Output of a DFT surrogate for materials that may not exist (not simulated directly):

With ML-r2SCAN+U, we obtain for the interchange of one Fe atom and one Cd atom in Cd₂FeO₃H (P4/nmm) (charge: 0) an E_f (close antisite pair) of 1.41 eV.

With ML-r2SCAN on a learned potential's paths, we obtain for Ta vacancy (V_Ta) diffusion in Ta₂MgSiS₄ (Pc) (ion charge: 1, path: the easiest) a barrier height for migration of 2.82 eV.

With ML-r2SCAN+rVV10, we obtain for Os(0001) deposited on BaF₂(111) (remark: this method failed a lab check) a work of interfacial separation per unit area of 0.59 J m-2.

Calculations on Pt(111) deposited on MgO(001) with ML-r2SCAN+rVV10 with HSE06 band edges yield a Φ_Bn of 4.45 eV.

With ML-r2SCAN, we obtain for amorphous In48Ga32Zn20 oxide (remark: a learned potential made the glass) a zero-frequency dielectric constant of 14.3.

Calculations on a Mg-on-Ga substitution in AgGaSe₂ (I-42d) with ML-r2SCAN+rVV10 with HSE06 band edges (remark: further charges may be stable) yield a charge-state transition level (0/−1) referenced to the VBM of 0.03 eV.

Calculations on a-SiO₂/(Ga,Rb)O_x/a-HfO₂ (Ga:Rb = 75:25 in the interlayer) with ML-r2SCAN (remark: a learned potential made the glass; this method failed a lab check; the HfO2 is largely crystalline) yield a threshold voltage shift ΔV_th of -0.564 V.

Calculations on a Ni-on-Cu substitution in Cu₂Ga₂Se₃S (C2) with ML-HSE06 (remark: further charges may be stable) yield a charge-state transition level (+1/0) referenced to the VBM of 0.57 eV.